Properties predicted by machine learning:

compound, space group, method, largest longitudinal piezoelectric voltage constant [mV m/N]
MgAl2TiO6, R3, ML-r²SCAN, 22
hexagonal SrHfSi₃Te₉, P-6c2, ML-r²SCAN, 28
orthorhombic Cu₂La₂O₅, Pna2₁, ML-r2SCAN and HSE06, 4
orthorhombic Ag₂PtSe₂S, Cmc2₁, ML-r2SCAN+rVV10 and r2SCAN, 67